# Learned estimates of DFT results for possibly hypothetical materials

Task: estimate the ML-r2SCAN result for amorphous Co67Si10Ta18P5 (remark: a learned potential made the glass; the modulus is about 15% above a fully relaxed glass's).
Answer: Young modulus 180 GPa